Learned estimates of DFT results for possibly hypothetical materials (not first-principles results)

Within ML-r2SCAN+rVV10, amorphous Ti29Si4.3O66.7 (remark: a learned potential made the glass) is found to have a density of 3.66 g/cm³.

Within ML-r2SCAN+rVV10, amorphous Si63Te37 oxide (remark: a learned potential made the glass) is found to have a density of 3.63 g/cm³.

amorphous Zn25W6Ge4.4Sn4.4O60.3 was studied in ML-r2SCAN+rVV10 (remark: a learned potential made the glass), where its density equals 5.95 g/cm³.

a-Co0.57P0.22B0.21 was studied in ML-r2SCAN (remark: a learned potential made the glass), where its density equals 7.18 g/cm³.

Within ML-r2SCAN+rVV10, amorphous In6Te65W29 (remark: a learned potential made the glass) is found to have a density of 7.45 g/cm³.

Within ML-r2SCAN, amorphous CoIrB (atomic ratio Co:Ir:B = 63:14:23) (remark: a learned potential made the glass) is found to have a density of 10.54 g/cm³.

Within ML-r2SCAN, amorphous Zn60Co40 (remark: a learned potential made the glass) is found to have a density of 8.02 g/cm³.

Within ML-r2SCAN+rVV10, amorphous Zr27.8Al6.1Mg2.2O57.5N6.4 (remark: a learned potential made the glass) is found to have a density of 5.10 g/cm³.